Approximate values: calculated results with some random noise added.

In the case of C on O's site next to interstitial H in monoclinic ZrO2 (P21/c), the metastable trap depth E_c − E_t (+2/+1) from approximate HSE06 is 2.43 eV.
For reference, the approximate HSE06 trap depth E_c − E_t (+1/0) for the S_C–Mg_Si pair in 4H-SiC is 3.1 eV.
At the approximate r²SCAN+rVV10 with HSE06 band edges level, the valence-band offset (InS minus LaAlO₃) for Pnnm InS(100) on Pm-3m LaAlO3(110) is 0.4 eV.
With the approximate r²SCAN with HSE06 band edges functional, the hole Schottky barrier for Zr₃La/a-SiO₂ (remark: a learned potential made the glass; doubtful) works out to about 5.9 eV.
Method: approximate r²SCAN; property: vacancy formation energy E_f; structure: Zn migration by the vacancy mechanism in Au (Fm-3m, fcc, on Au's site, paired with a vacancy of Au); value: about 1.2 eV.
Applied to an Os(0001) contact to 1L BiOI (remark: this method failed a lab check: a barrier's change between two contacts, against spectra), approximate r²SCAN+rVV10 with HSE06 band edges gives the hole Schottky barrier as about 2.42 eV.
Using approximate HSE06+SOC, we find that the valence-band offset (In₀.₅₆₂₅Ga₀.₄₃₇₅P minus InP) for Ga₀.₄₃₇₅In₀.₅₆₂₅P/InP, (001) orientation, at the in-plane lattice constant of InP is 0.2 eV.
With approximate r²SCAN, the relative energy (Ge site in the 2nd atomic layer of Si₀.₇₅Ge₀.₂₅ vs. main interface site) for zinc substituted for germanium or silicon at the interface of Si₀.₇₅Ge₀.₂₅ grown on Si(110) (1.19 x 10^14 cm^-2) (remark: the alloy is an ordered stand-in) is about 0.0 eV.
In the approximate HSE06 description of the V_O–Li_Ga pair in monoclinic Ga₂O₃, the binding energy of the complex (> 0 is attractive) for neutral defects is about 5.3 eV.
With the approximate HSE06+SOC functional, the conduction-band offset (ZnS₀.₀₆₂₅Se₀.₉₃₇₅ minus Ge₀.₉₃₇₅Sn₀.₀₆₂₅) for Sn₀.₀₆₂₅Ge₀.₉₃₇₅/ZnSe₀.₉₃₇₅S₀.₀₆₂₅, (110) orientation, at the in-plane lattice constant of Ge (remark: this method failed a lab check: barrier for electrons) works out to about 0.1 eV.
For substitutional Cd on the Al, Ga or In site at the In₀.₅Al₀.₅P/In₀.₅Ga₀.₅P(001) heterointerface (1.55 x 10^14 cm^-2), we find the approximate r²SCAN energy of the Al-site substitutional defect in the first atomic layer on the In₀.₅Al₀.₅P side, relative to the primary interface site to be 0.1 eV.
For a system consisting of Pt migration by the vacancy mechanism in Mo (Im-3m, bcc, on Mo's site, paired with a vacancy of Mo), the approximate r²SCAN 3D migration barrier is 1.3 eV.
For a system consisting of In₀.₅Ga₀.₅P on GaAs(001) with Cu incorporated interstitially at the interface (1.56 x 10^14 cm^-2), the approximate HSE06 dopant energy at the interface relative to that in bulk In₀.₅Ga₀.₅P is -0.05 eV.
With approximate r²SCAN, the dopant energy at the interface relative to that in bulk Al₀.₂₅Ga₀.₇₅N for Al₀.₂₅Ga₀.₇₅N on GaN(0001) with Cu incorporated interstitially at the interface (0.95 x 10^14 cm^-2) is about -0.03 eV.
Within the approximate r²SCAN+rVV10 with HSE06 band edges approximation, the valence-band offset (RuSi minus CdZnTe₂) for cubic RuSi(100)/tetragonal CdZnTe₂(100) [zincblende (110)] takes the value 0.62 eV.
The approximate HSE06 result for the binding energy of the complex (> 0 is attractive) for neutral defects of the P_S–Nb_Mo pair in 2H-MoS₂ is about -0.37 eV.
The approximate r²SCAN value of the binding energy of the complex (> 0 is attractive) for (Si_N–V_N)⁻³ from Si_N⁻¹ + V_N⁻² for the V_N–Si_N pair in β-Si₃N₄ is about 1.2 eV.
Going by approximate HSE06, the max. E_TS over solute jumps for B migration by the vacancy mechanism in La2O3 (P-3m1, hexagonal, on La's site, paired with a vacancy of La, charge -3) should be 1.6 eV.
